Approximate values from a learned model (not calculations):

Calculations on Ta2Se [P4/nmm] with ML-HSE06 yield a predicted band gap of 0.00 eV.

With ML-HSE06, we obtain for La4SrON4 [P6_3/m] a predicted band gap of 1.40 eV.

With ML-HSE06, we obtain for NaCaBiMoO6 [Pna21] a predicted band gap of 4.30 eV.

With ML-GW (G₀W₀@r²SCAN), we obtain for CdMg2SeS2 [Cmc2_1] a predicted band gap of 4.14 eV.

Calculations on Be4MgTeSe4 [I-4] with ML-HSE06+D3 yield a predicted band gap of 3.47 eV.

Calculations on InNbZn2O6 [Pnma] with ML-HSE06 yield a predicted band gap of 4.11 eV.

Calculations on UAs2O6 [P-31m] with ML-HSE06 yield a predicted band gap of 2.53 eV.

With ML-HSEsol, we obtain for Hg23Mg7AgBSe32 [Cm] a predicted band gap of 0.47 eV.

With ML-HSE06, we obtain for LaYGa2O6 [P4/mmm] a predicted band gap of 4.55 eV.

With ML-HSE06, we obtain for AISe [R-3m] a predicted band gap of 0.00 eV.

With ML-HSE06, we obtain for Os3As4S2 [P2_1/c] a predicted band gap of 1.15 eV.

With ML-HSE06, we obtain for TlRb3Br4 [I4/mmm] a predicted band gap of 4.12 eV.